Learned estimates of DFT results for real and hypothetical materials (not simulated directly)

Crystal & Functional & Remark & Effective work function (EWF) [eV] \\
\hline
W3Ag on amorphous ZrO2 & ML-r2SCAN & a learned potential made the glass; this method failed a lab check & 4.01 \\
crystalline Cr3Hf on amorphous HfO2 & ML-r2SCAN & a learned potential made the glass; this method failed a lab check & 3.67 \\
film of WN on a-HfO$_{2}$, with 4.5 interfacial O atoms per nm² & ML-r2SCAN & a learned potential made the glass; this method failed a lab check & 4.71 \\
Nb3Mo on amorphous Al2O3 & ML-r2SCAN & a learned potential made the glass; this method failed a lab check & 3.89 \\
film of crystalline Mo$_{3}$Ni on a-ZrO$_{2}$ & ML-r2SCAN & a learned potential made the glass; this method failed a lab check & 4.01 \\
film of crystalline AgAlN$_{2}$ on a-HfO$_{2}$ & ML-r2SCAN & a learned potential made the glass; this method failed a lab check & 4.13 \\
film of crystalline PtGa on a-HfO$_{2}$ & ML-r2SCAN & a learned potential made the glass; this method failed a lab check & 4.36 \\
crystalline Cd3ScN4 on amorphous SiO2 & ML-r2SCAN & a learned potential made the glass; this method failed a lab check & 3.70 \\
AlSr on amorphous SiO2 & ML-r2SCAN & a learned potential made the glass; this method failed a lab check & 2.87 \\
film of crystalline RuAlN$_{2}$ on a-HfO$_{2}$ & ML-r2SCAN & a learned potential made the glass; this method failed a lab check & 4.02 \\
film of crystalline Os$_{3}$MnN$_{4}$ on a-HfO$_{2}$ & ML-r2SCAN & a learned potential made the glass; this method failed a lab check & 4.65 \\
film of Rh$_{3}$Pd on a-Al$_{2}$O$_{3}$, with 7 interfacial O atoms per nm² & ML-r2SCAN & a learned potential made the glass; this method failed a lab check & 6.32 \\
largely disordered PbTa on amorphous HfO2 with 4.5 O/nm² between them & ML-r2SCAN & a learned potential made the glass; this method failed a lab check & 4.16 \\
film of crystalline CuZr on a-Al$_{2}$O$_{3}$, with 4.5 interfacial O atoms per nm² & ML-r2SCAN & a learned potential made the glass; this method failed a lab check & 3.77 \\
film of MgTi on a-Al$_{2}$O$_{3}$ & ML-r2SCAN & a learned potential made the glass; this method failed a lab check & 3.43 \\
film of W$_{3}$Zr on a-HfO$_{2}$, with 7 interfacial O atoms per nm² & ML-r2SCAN & a learned potential made the glass; this method failed a lab check & 3.88 \\
film of OsPt on a-Al$_{2}$O$_{3}$ & ML-r2SCAN & a learned potential made the glass; this method failed a lab check & 5.09 \\
crystalline ZrC on amorphous HfSiO4 & ML-r2SCAN & a learned potential made the glass; this method failed a lab check & 4.57 \\
film of crystalline TiWC$_{2}$ on a-HfSiO$_{4}$ & ML-r2SCAN & a learned potential made the glass; this method failed a lab check & 4.43 \\
crystalline W3Pt on amorphous ZrO2 & ML-r2SCAN & a learned potential made the glass; this method failed a lab check & 4.16 \\
film of largely disordered NiHf on a-HfO$_{2}$, with 4.5 interfacial O atoms per nm² & ML-r2SCAN & a learned potential made the glass; this method failed a lab check & 3.68 \\
film of Cd$_{3}$Ga on a-Al$_{2}$O$_{3}$, with 2 interfacial O atoms per nm² & ML-r2SCAN & a learned potential made the glass; this method failed a lab check & 4.53 \\
film of largely disordered LuTi on a-ZrO$_{2}$ & ML-r2SCAN & a learned potential made the glass; this method failed a lab check & 3.51 \\
GaPt on amorphous SiO2 & ML-r2SCAN & a learned potential made the glass; this method failed a lab check & 4.31 \\
film of Fe$_{3}$Zr on a-HfO$_{2}$ & ML-r2SCAN & a learned potential made the glass; this method failed a lab check & 3.72 \\
film of VHf on a-ZrO$_{2}$ & ML-r2SCAN & a learned potential made the glass; this method failed a lab check & 3.73 \\
film of Zr$_{3}$Pd on a-HfO$_{2}$, with 4.5 interfacial O atoms per nm² & ML-r2SCAN & a learned potential made the glass; this method failed a lab check & 3.58 \\
film of Bi on a-ZrO$_{2}$, with 4.5 interfacial O atoms per nm² & ML-r2SCAN & a learned potential made the glass; this method failed a lab check & 4.76 \\
SrV on amorphous Al2O3 & ML-r2SCAN & a learned potential made the glass; this method failed a lab check & 3.26 \\
film of Mg$_{3}$Be on a-Al$_{2}$O$_{3}$, with 4.5 interfacial O atoms per nm² & ML-r2SCAN & a learned potential made the glass; this method failed a lab check & 3.27 \\
film of Zr$_{3}$Si on a-Al$_{2}$O$_{3}$ & ML-r2SCAN & a learned potential made the glass; this method failed a lab check & 3.67 \\
film of LaRh on a-Al$_{2}$O$_{3}$ & ML-r2SCAN & a learned potential made the glass; this method failed a lab check & 3.40 \\